Surrogate-model predictions

surrogate hybrid DFT (HSE06) run on monoclinic ZrHfO4 [Pc], fluorine substituting for oxygen adjacent to lithium substituting for zirconium, an ordered alloy (remark: shallow levels aren't counted) finished: E(+1/0) - E_VBM = 0.9 eV
estimated hybrid DFT (HSE06) run on 4H-SiC, silver substituting for carbon adjacent to bismuth substituting for silicon (remark: shallow levels aren't counted) finished: E(+2/+1) - E_VBM = 0.38 eV
ML-predicted hybrid DFT (HSE06) run on h-BN [P6_3/mmc], rhenium substituting for boron adjacent to zirconium substituting for boron (remark: shallow levels aren't counted) finished: E(0/−1) - E_VBM = 4.21 eV
ML-estimated DFT (r2SCAN) run on polar orthorhombic HfO2 [Pca2_1], oxygen-vacancy-assisted migration of oxygen-site bromine, -1 charge state finished: migration barrier = 3.09 eV
ML-hybrid DFT (HSE06) run on InGaZnO4 [P2/m], Sb on In's site next to interstitial Li, an ordered alloy finished: complex binding energy for Sb(In)^{+2} + Li(i)^{+1} → (Sb(In)-Li(i))^{+3} (> 0 is attractive) = -0.72 eV
ML-predicted DFT (r2SCAN) run on Ga2O3 [C2/m], Au migration by the interstitial mechanism, β-phase, charge -1 finished: migration barrier = 0.81 eV
ML-hybrid DFT (HSE06) run on A-type La2O3, lithium substituting for lanthanum adjacent to tungsten substituting for lanthanum finished: complex binding energy for Li(La)^{-2} + W(La)^{-1} → (Li(La)-W(La))^{-3} (> 0 is attractive) = 0.1 eV
estimated hybrid DFT (HSE06) run on wurtzite GaN [P63mc], In on Ga's site next to interstitial Cu (remark: shallow levels aren't counted) finished: E_CBM - E(+1/−1) = 0.09 eV